P6222 CrSi2(10-10) on P31c Si3N4(10-10) by ML-r2SCAN+rVV10 → closest atomic contact across the interface 1.8 Å
I4/mmm La2BiO2(103) on P-6m2 WC(10-10) by ML-r2SCAN+rVV10 → closest atomic contact across the interface 1.9 Å